Neither calculated nor measured, every value below is a machine-learned model's estimate of what the named method would find. Some random noise has been added.

Using ML-estimated r2SCAN, we find that the interfacial work of separation (both surfaces relaxed, impurity retained by the one that binds it more strongly) for Cu(111) bonded to Fe2P-type Pd2Si(0001) with F at a coverage of 0.57 ML in between (remark: not checked against measurements) is 0.3 J/m2.
For the W(110)/LaScO3(100) (orthorhombic perovskite structure) stack with B at an areal density of 10.9 nm^-2 between the layers (remark: this method failed a lab check: a work of adhesion's change between two substrates), ML-estimated r2SCAN+rVV10 gives the work of separation after relaxation as 2.3 J/m2.
The ML-estimated r2SCAN data give the interfacial work of separation (both surfaces relaxed, impurity retained by the one that binds it more strongly) for the Ca(111)/Ti-ended Ti2AlC(0001) (211 MAX structure) stack with 1.2e15 atoms/cm² of O between the layers (remark: not checked against measurements) as 2.7 J/m2.
If you need the relaxed adhesion energy (work per area to split the interface, minimized over which surface keeps the impurity) for CuAu(101) bonded to Nb2C(01-11) (anti-CdI2 structure) with an amount of C equivalent to 1/2 ML in between (remark: this method has passed no lab check, and failed one on pairs that react), ML-estimated r2SCAN+rVV10 gives about 2.5 J/m².
Density functional theory with ML-estimated r2SCAN puts the work of separation for an interface holding a sheet density of 1.2e15 Ti atoms per cm² between Ru(0001) and tugarinovite-type MoO2(100) (remark: not checked against measurements) at 3.30 J/m2.
ML-estimated r2SCAN+rVV10 relaxed work of separation (impurity left on the energetically preferred surface) for the interface between Bi(0001) and orthorhombic perovskite-type LaScO3(010) containing F at a coverage of 0.43 ML (remark: this method failed a lab check: a work of adhesion's change between two substrates): 0.8 J/m2.
The work of separation (relaxed separated slabs minus the joined interface, per unit area, with the impurity on its preferred side) that ML-estimated r2SCAN assigns to the Mo(110)-on-rock salt-type LiF(001) interface carrying a sheet density of 1.3e15 Cl atoms per cm² (remark: not checked against measurements) is about 0.1 J/m².
Evaluating the work of adhesion (energy per area to part the interface into relaxed surfaces, leaving the impurity where the energy is lower) for an interface holding 3.9 atoms of S per square nanometre between Au(111) and wurtzite-type BeO(11-20) (remark: this method failed a lab check: a work of adhesion's change between two substrates) with ML-estimated r2SCAN+rVV10 gives 0.3 J/m².
In the case of the Cr(110)/TaN(001) (rock salt structure) interface with 10.4 C atoms per square nanometre (remark: this method has passed no lab check, and failed one on pairs that react), the relaxed work of separation from ML-estimated r2SCAN+rVV10 is 3.4 J/m².
In this work, the relaxed work of adhesion for the Ag(111)/Ta2O5(100) (B-type pentoxide structure) stack with O at an areal density of 4.7 nm^-2 between the layers (remark: this method failed a lab check: a work of adhesion's change between two substrates) at the ML-estimated r2SCAN+rVV10 level is 1.10 J/m2.
Method: ML-estimated r2SCAN+rVV10; property: relaxed work of separation; structure: Au(111) on Ti-ended tetragonal perovskite-type PbTiO3(100) with 4.6e14 N atoms per square centimetre where the two meet (remark: this method failed a lab check: a work of adhesion's change between two substrates); value: 0.8 J/m².
The predicted relaxed separation work for the Hf(0001)/ZrO2(210) (polar orthorhombic hafnia structure) interface after the addition of Cl at 9.5 atoms per nm² (remark: not checked against measurements), using ML-estimated r2SCAN, is 0.1 J/m².
